Formula, Symmetry, Case, Method, Remark, Result
BiAl15O24, "C2, monoclinic", -, ML-r2SCAN, -, largest harvesting figure 3.0 GPa
Ce4Zn3P3PbN, "P2_1/m, monoclinic", -, ML-r2SCAN, -, reflectance (550 nm) 42 %
Sr2InCo3As2O12, "P-1, triclinic", -, ML-r²SCAN+U shifted to the HSE06 gap, -, refractive index at 589 nm (along c) 1.9
BiAlTeO6, Pna21, -, ML-r2SCAN, -, cohesive energy 4.6 eV/atom
ScNiIn4, "P2_1/c, monoclinic", -, ML-r2SCAN, -, interband ε2 (3 eV) 19
CsOsWO6, "Imma, orthorhombic", -, ML-r2SCAN, -, electron polaron binding 109 meV
ZnCr2PbO8, "F222, orthorhombic", -, ML-r²SCAN+U, -, distance to the next conduction band of its spin 0.1 eV
Ca2Lu2Zr2O9, "Pbcn, orthorhombic", "Mg incorporated on the Lu sublattice, in the growth environment that most promotes this defect", ML-r²SCAN with HSE06 band edges, further charges may be stable, formation energy with Fermi level at valence band top (charge +2) 0.5 eV